{"formula": "non-crystalline Si0.49Te0.43Ba0.08", "xc": "ML-r2SCAN+rVV10", "remark": "a learned potential made the glass", "modulus of elasticity [GPa]": 30.9}
{"formula": "LiAg(210) slab", "sg": "Pm-3m, No. 221", "xc": "ML-RPBE", "DFT (RPBE) adsorption energy for S* [eV]": -1.75}
{"formula": "AuZnSc(101) slab", "sg": "Fddd, No. 70", "xc": "ML-r2SCAN meta-GGA", "DFT-r2SCAN adsorption energy of atomic hydrogen [eV]": -0.55}
{"formula": "interface of GaAs with InxAl1−xP (x = 0.6875) (substrate: GaAs(110))", "xc": "ML-HSE06 with spin–orbit coupling", "remark": "this method failed a lab check", "valence band discontinuity ΔE_v (positive if higher in GaAs) [eV]": 0.51}
{"formula": "GeZr3O8", "sg": "P-42m, No. 111", "xc": "ML-r2SCAN meta-GGA", "predicted E_gap [eV]": 4.59}
{"formula": "Ti2Ni", "sg": "I4/mcm, No. 140", "case": "neutral Ni vacancy (V_Ni), in the nickel-rich limit", "xc": "ML-r2SCAN meta-GGA", "formation energy E_f [eV]": 2.20}
{"formula": "Ag2CdGeTe3S", "sg": "Cm", "case": "Pr on Cd's site", "xc": "ML-HSE06 hybrid DFT", "remark": "further charges may be stable; 4f levels left out", "(1+/0) defect level above the top of the valence band [eV]": 0.77}
{"formula": "olivine MgNiSiO4", "xc": "ML-HSE06 hybrid DFT", "high-frequency dielectric constant": 3.07}
{"formula": "FeSe2(010)/cubic HfO2(110) stack", "xc": "ML-r2SCAN+rVV10", "remark": "this method failed a lab check", "work of separation (WoS) [J/m²]": 0.74}
{"formula": "Mn9Pb6N10O15", "sg": "P-6m2, No. 187", "case": "neutral N vacancy (V_N), in the nitrogen-rich limit", "xc": "ML-r2SCAN meta-GGA", "formation energy E_f [eV]": 0.90}
{"formula": "Li3Ca6In3SiMo4", "sg": "P6/mmm, No. 191", "xc": "ML-r2SCAN meta-GGA", "shear modulus [GPa]": 26.8}
{"formula": "Th2O3", "sg": "Pnma, No. 62", "xc": "ML-r2SCAN meta-GGA", "shear modulus [GPa]": 76}